Machine-learning estimates, not calculations

When KPrTe2(0001) covered by MgAu(111) is calculated with ML-estimated r2SCAN+rVV10 (remark: this method failed a lab check: work of separation), the work of separation is 0.55 J/m². We ran ML-estimated r2SCAN+rVV10 on C2/m Nb2Se(001) on Fm-3m ZrO2(110) (remark: this method failed a lab check: work of separation) and found that its work of separation is 1.26 J/m². When PrBr3(10-10) covered by PtGe2(010) is calculated with ML-estimated r2SCAN+rVV10 (remark: this method failed a lab check: work of separation), the work of separation is 0.3 J/m². We ran ML-estimated r2SCAN+rVV10 on Rh2P(110) covered by VRh3(100) and found that its work of separation is 4.62 J/m². When P-3m1 ZrS2(0001) on F-43m SiC(111)B is calculated with ML-estimated r2SCAN+rVV10, the work of separation is 0.84 J/m². When HfSe3(001) covered by Cr3C2(100) is calculated with ML-estimated r2SCAN+rVV10 (remark: this method failed a lab check: work of separation), the work of separation is 2.45 J/m². We ran ML-estimated r2SCAN+rVV10 on the interface between AgMg(110) and Si-terminated A15-type V3Si(111) (remark: this method has passed no lab check, and failed one on pairs that react) and found that its work of separation is 2.27 J/m². We ran ML-estimated r2SCAN+rVV10 on B(10-11) covered by LaMg(111) (remark: this method failed a lab check: work of separation) and found that its work of separation is 3.21 J/m².